A fitted model's guesses for real and hypothetical materials (not calculations).

[ML-r²SCAN] Ag₂CdSiS₄ [I4̄2m], (112) facet: VBM depth below vacuum = 5.89 eV